Formula & Space group & Method & Remark & Result \\
\hline
amorphous Ti0.8Y0.2O1.38N0.35 on 4H-SiC & - & ML-r2SCAN with hybrid band edges & a learned potential made the glass; this method failed a lab check & conduction-band offset ΔEc (Ti0.8Y0.2O1.38N0.35 relative to 4H-SiC) -0.77 eV \\
Pd4MoTa2 & P6/mmm & ML-DFT-r2SCAN & - & formation energy per atom -0.21 eV per atom \\